Formula & Symmetry & System & Functional & Remark & Result \\
\hline
stack of two HfNF monolayers & - & - & ML-r²SCAN+rVV10 & this method failed a lab check & work of separation 0.40 J/m² \\
Ba$_{3}$La$_{2}$P$_{6}$U & C2/m, No. 12 & - & ML-r²SCAN+rVV10 & - & predicted band gap 0.8 eV \\
V6ZnGa2 & P3m1 & - & ML-r²SCAN & - & plasma frequency 1.8 eV \\
Ba$_{6}$O$_{20}$RaSn$_{8}$ & I4mm, No. 107 & neutral missing Sn atom, Sn-rich & ML-r²SCAN & - & formation energy 0.5 eV \\
InP$_{0.5}$As$_{0.5}$/Al$_{0.25}$Ga$_{0.75}$As$_{0.5}$Sb$_{0.5}$ heterostructure, pseudomorphic on InP(001) & - & - & ML-HSE06 + SOC & this method failed a lab check & hole barrier from the first layer into the second -0.4 eV \\
In8GaSn6 & R-3 & (02-21) surface & ML-r²SCAN & - & work function 4.1 eV \\
LaRh$_{2}$/3C-SiC(001) & - & - & ML-r²SCAN & - & interface energy 1.1 J/m² \\
amorphous hafnium titanium oxynitride (Ti/(Hf+Ti) = 0.3, N/(N+O) = 0.73) & - & - & ML-r²SCAN+rVV10 & a learned potential made the glass & density 8.6 g/cm³ \\
Ge$_{0.75}$Si$_{0.25}$/Ge$_{0.8125}$Si$_{0.1875}$ heterostructure, pseudomorphic on Si$_{0.25}$Ge$_{0.75}$(001) & - & - & ML-HSE06 + SOC & this method failed a lab check & hole barrier from the first layer into the second -0.1 eV \\
Ba$_{2}$HfS$_{2}$Te$_{2}$ & I4/mmm, No. 139 & (110)-oriented surface & ML-r²SCAN+rVV10 & - & ionization energy 5.2 eV \\
amorphous Ge37Se56S7 & - & - & ML-r²SCAN+rVV10 & a learned potential made the glass & Young's modulus 19 GPa \\
Be$_{3}$Li$_{8}$S$_{10}$Zn$_{3}$ & Pmm2, No. 25 & - & ML-r²SCAN & - & bulk modulus 60 GPa \\